# Predictions of a model fitted to DFT for materials that may not exist

ML-r²SCAN+SOC run on NaGaBr3 [P21/c] finished: r2SCAN gap with the coupling = 3.72 eV
ML-r²SCAN run on Ta3NbAl4Cr6Mo2 [P1] finished: elastic constant (C66) = 95.8 GPa
ML-r²SCAN run on Ni7Pd [P-6m2] finished: interband ε2 (0.5 eV) = 66
ML-r²SCAN run on InPd6Sb [#123] finished: elastic constant (C12) = 134 GPa